tetragonal NbScYZn (space group P4mm, no. 99) | ML-r2SCAN | modulus of elasticity in shear: 34 GPa
monoclinic PdSb3Se6 (space group P21/m, no. 11) | ML-r²SCAN+rVV10 | E_form: -0.2 eV per atom
MgV2Se3 (space group P-6m2) | ML-r2SCAN | effective mass of electrons: 1.7 m₀
amorphous 52SrO·48ZrO2 | ML-r²SCAN+rVV10 (remark: a learned potential made the glass) | density ρ: 4.8 g/cc
SrScHf2N4 (space group C2/m) | ML-r2SCAN | modulus of elasticity in shear: 145 GPa
Bi in the Mo matrix (T = 600 K) | ML-r2SCAN | ΔG_seg at grain boundaries: -1.6 eV
triclinic B2F12K2Tl4Yb (space group P-1, no. 2) | ML-r²SCAN+U (remark: without LO-TO splitting) | maximum zone-center phonon frequency (no LO-TO splitting): 1009 cm⁻¹
rhombohedral MnO3Zr (space group R3c, no. 161), (11-20) surface plane | an ML model of the study of adsorption in HSE06 (starting from r²SCAN's structures) | adsorption energy E_ads of CO calculated with the HSE06 hybrid functional: -0.5 eV
Sb(01-12)/1L-PtS2 | ML-r²SCAN+rVV10 with HSE06 band edges (remark: this method failed a lab check) | n-type Schottky barrier height: 0.6 eV
amorphous 60In2O3·26.1TiO2·13.9P2O5 | ML-r²SCAN with HSE06's shift (remark: a learned potential made the glass; this method failed a lab check) | estimated band gap energy by the Tauc method: 3.3 eV
NaAlTa2WO10 (space group P-421m) | ML-HSE06 | estimated electronic band gap: 3.9 eV
Pt (space group Fm-3m), dilute Mn solute | ML-r2SCAN | dissolution energy from the elemental solute: -2.2 eV